Task: estimate the ML-r2SCAN meta-GGA result for Hf2Ta3NbN6 (space group R-3m).
Answer: shear modulus G 176 GPa